Approximate values from a learned model for materials that may not exist:

ML-r2SCAN run on a-SiO2/a-HfO2 heterostructure with a ternary oxide interlayer of 50 cation% W and 50 cation% In (remark: a learned potential made the glass; this method failed a lab check; the HfO2 is largely crystalline) finished: threshold shift = -0.194 V
ML-r2SCAN run on a-SiO2/a-HfO2 heterostructure with a ternary oxide interlayer of 75 cation% Ca and 25 cation% Ta (remark: a learned potential made the glass; this method failed a lab check; the HfO2 is largely crystalline) finished: threshold shift = -0.703 V
ML-r2SCAN run on a-SiO2/a-HfO2 heterostructure with a ternary oxide interlayer of 75 cation% Mg and 25 cation% Zr (remark: a learned potential made the glass; this method failed a lab check; the HfO2 is largely crystalline) finished: threshold shift = -0.279 V
ML-r2SCAN run on a-SiO2/a-HfO2 heterostructure with a ternary oxide interlayer of 75 cation% V and 25 cation% Ce (remark: a learned potential made the glass; this method failed a lab check; the HfO2 is largely crystalline) finished: threshold shift = -0.356 V
ML-r2SCAN run on amorphous SiO2/HfO2 with an oxide layer of 75% Po and 25% V (remark: a learned potential made the glass; this method failed a lab check; the HfO2 is largely crystalline) finished: threshold shift = -0.856 V
ML-r2SCAN run on a-SiO2/a-HfO2 heterostructure with a ternary oxide interlayer of 75 cation% Nd and 25 cation% Al (remark: a learned potential made the glass; this method failed a lab check; the HfO2 is largely crystalline) finished: threshold shift = -0.455 V
ML-r2SCAN run on a-SiO2/a-HfO2 heterostructure with a ternary oxide interlayer of 75 cation% Pa and 25 cation% Y (remark: a learned potential made the glass; this method failed a lab check; the HfO2 is largely crystalline) finished: threshold shift = -0.178 V
ML-r2SCAN run on amorphous SiO2/HfO2 with an oxide layer of Po, at 3.6×10¹⁴ cations/cm² (remark: a learned potential made the glass; this method failed a lab check; the HfO2 is largely crystalline) finished: threshold shift = -0.844 V